Within ML-rev-vdW-DF2, HfHS (P$\bar{3}$m1) is found to have an E$_{form}$ of -1.1 eV/atom.
The (101) face of tin lanthanum copper telluride SnLaCuTe$_{3}$ (Pnma) was studied in ML-r2SCAN, where its E$_{vac}$ − E$_{VBM}$ equals 4.7 eV.
non-crystalline Y$_{2}$O$_{3}$-doped Al$_{2}$O$_{3}$ (8 mol% Y$_{2}$O$_{3}$) was studied in an ML model of a learned potential, where its ρ$_{mass}$ equals 3.2 g/cm^3.
the calcium cadmium selenide CaCdSe$_{2}$ (I$\bar{4}$2d) was studied in ML-r2SCAN and r2SCAN+rVV10, where its ε(0) equals 8.